Surrogate-model predictions

According to ML-HSE06, the Na_Hf-Be_i pair in monoclinic HfO2 has a binding energy, neutral complex from neutral partners of 7.78 eV.